According to ML-DFT-r2SCAN, Hf2ZrPt4Sb4 [I-42m] has an electronic dielectric constant of 16.